Rough figures, taken from calculations and perturbed at random

When a C_N-Li_Ga pair in wurtzite gallium(III) nitride [#186] is calculated with approximate HSE06 (remark: C_N–Li_Ga can rearrange into a lower defect), the E(+/2−) - E_VBM is 1.28 eV.
We ran approximate HSE06 on a La_Hf-Si_Hf pair in orthorhombic hafnium dioxide (HfO2) [#29] (remark: the host may rearrange around La_Hf–Si_Hf(+1); the host may rearrange around La_Hf–Si_Hf(+2)) and found that its E(2+/+) - E_VBM is 0.29 eV.
When B on C's site next to P on C's site in 4H-SiC [P63mc] is calculated with approximate HSE06, the binding energy of the complex (neutral pair from neutral constituents, energy cost of separating the pair) is 2.93 eV.